compound & space group & functional & static dielectric constant \\
\hline
K3ScIn2O6 & C2/m & ML-B3LYP & 11.5 \\